Surrogate-model predictions

Crystal	Symmetry	Case	Theory	Remark	Result
corundum (Al2O3)	-	I_O-Mg_Al complex	ML-HSE06	-	defect-pair binding energy for I_O(-1) + Mg_Al(-1) → I_O–Mg_Al(-2) 0.01 eV
monoclinic HfO2	P21/c	nearest-neighbour configuration of the Ca_Hf substitutional defect and interstitial Na	estimated HSE06	-	binding energy (positive if they attract) (Ca_Hf(0) + Na_i(+1) → Ca_Hf–Na_i(+1)) 0.25 eV
4H-SiC	-	vacancy-mediated Ru_C (V_C partner) in the -2 charge state	ML-r2SCAN	-	hopping barrier for long-range diffusion 4.18 eV
wurtzite AlN	-	W on the Al sublattice and the Ge-on-Al substitution side by side	surrogate HSE06	shallow levels aren't counted	+3/+2 charge-state transition energy above the VBM 1.94 eV
α-quartz SiO2	-	vacancy of O next to interstitial Be	ML-predicted HSE06	shallow levels aren't counted	energy of the 0/-1 transition below the conduction band bottom 0.49 eV
GaN	-	diffusing Ag interstitials [+1], wurtzite	ML-predicted HSE06	-	migration barrier 0.88 eV